Estimates, from a fitted model

For each compound: ML-estimated shear modulus [gigapascals]; ML-estimated Debye temperature [kelvin]; ML-estimated bulk modulus B [GPa]
BaCsF3, 16.1, 220, 37
As0.67Fe2P1.33Sr, 50, 347, 75
Mg0.08Mn0.37Al2Zn0.37Fe0.18O4, 93, 730, 210
ErPt10V2, 96, 281, 240
Pt0.01Pd1.99Si0.44Ge0.55Bi0.01, 48.9, 264, 160
Si6Sb, 51, 442, 79
YGaP2, 32.2, 337, 75
Os1.27Rb0.73, 25.1, 162, 57